Rough figures, taken from calculations and perturbed at random

monoclinic HfO2 (P21/c), substitutional Sc on the Hf site in the first coordination shell of a single Sc atom replacing Hf | approximate HSE06 (remark: the host may rearrange around Sc_Hf–Sc_Hf(+2); the host may rearrange around Sc_Hf(+1)) | binding energy of the complex formed via Sc_Hf(+1) + Sc_Hf(+1) → Sc_Hf–Sc_Hf(+2): 1.06 eV